These notes report only estimates from a machine-learned model of what the named methods would give, not calculations or measurements. Some random noise has been added.

We report the ML-r2SCAN+rVV10 work of separation for an interface holding H at an areal density of 10.6 nm^-2 between Re(0001) and TiC(110) (remark: this method has passed no lab check, and failed one on pairs that react) as 3.52 J/m^2.
As for the Mo(110)/ZrN(110) interface with B at a dose of 5.6e14 cm^-2 (remark: not checked against measurements), the relaxed interfacial work of separation with ML-DFT-r2SCAN comes out at 3.9 J/m^2.
With the ML-DFT-r2SCAN functional, the relaxed separation work for In(101) bonded to Al-terminated LiAlO2(101) with 0.44 ML of N in between (remark: not checked against measurements) works out to 1.7 J/m^2.
We report the ML-DFT-r2SCAN work of separation (relaxed separated slabs minus the joined interface, per unit area, with the impurity on its preferred side) for Nb2O5(111) covered first with C at a coverage of 1 ML and then with Mo(110) (remark: not checked against measurements) as about 0.2 J/m^2.
For Re(0001)/YVO4(100) with 1.3e15 atoms/cm² of C between film and substrate (remark: this method failed a lab check: a work of adhesion's change between two substrates), the ML-r2SCAN+rVV10 interfacial work of separation is 0.38 J/m^2.
In the case of the CuAu(101)-on-B-terminated NbB2(0001) interface carrying H at an areal density of 5.0 nm^-2 (remark: this method has passed no lab check, and failed one on pairs that react), the interfacial work of separation (both surfaces relaxed, impurity retained by the one that binds it more strongly) from ML-r2SCAN+rVV10 is 1.6 J/m^2.
With the ML-DFT-r2SCAN functional, the relaxed interfacial work of separation for the Pt(111)/Ni2B(101) interface with 9.4e14 atoms/cm² of Cl (remark: not checked against measurements) works out to 0.4 J/m^2.
